# Properties predicted by machine learning (not first-principles results)

ML-r²SCAN+rVV10 with HSE06 band edges gives Cmcm Hf3AlN(010) on P42/nmc HfO2(001) (remark: this method failed a lab check) an E<sub>c</sub> − E<sub>F</sub> at the interface of 1.39 eV.
ML-r²SCAN+rVV10 with HSE06 band edges gives tetragonal InPS<sub>4</sub>(100) covered by CaF2-type NiSi<sub>2</sub>(110) (remark: this method failed a lab check) an E<sub>c</sub> − E<sub>F</sub> at the interface of 1.53 eV.
ML-r²SCAN+rVV10 with HSE06 band edges predicts that R-3m Pt3Te4(0001) on Fm-3m CaF2(111) (remark: this method failed a lab check) has an E<sub>c</sub> − E<sub>F</sub> at the interface of 4.53 eV.
ML-r²SCAN+rVV10 with HSE06 band edges predicts that Fm-3m TiN(100) on R-3m RbTmS2(10-14) (remark: this method failed a lab check; 4f levels left out) has an E<sub>c</sub> − E<sub>F</sub> at the interface of 0.57 eV.
ML-r²SCAN+rVV10 with HSE06 band edges gives triclinic In<sub>4</sub>Sn<sub>3</sub>O<sub>12</sub>(01-1) covered by tetragonal YSi<sub>2</sub>(001) (remark: this method failed a lab check) an E<sub>c</sub> − E<sub>F</sub> at the interface of -0.61 eV.
ML-r²SCAN+rVV10 with HSE06 band edges gives hexagonal AlN(11-20) covered by orthorhombic PtGe(101) (remark: this method failed a lab check) an E<sub>c</sub> − E<sub>F</sub> at the interface of 3.06 eV.
ML-r²SCAN+rVV10 with HSE06 band edges gives cubic ScPdSb(110) covered by cubic ZrC(100) (remark: this method failed a lab check) an E<sub>c</sub> − E<sub>F</sub> at the interface of 0.44 eV.
ML-r²SCAN+rVV10 with HSE06 band edges gives tetragonal SnO<sub>2</sub>(110) covered by hexagonal Zr(10-11) (remark: this method failed a lab check) an E<sub>c</sub> − E<sub>F</sub> at the interface of -0.70 eV.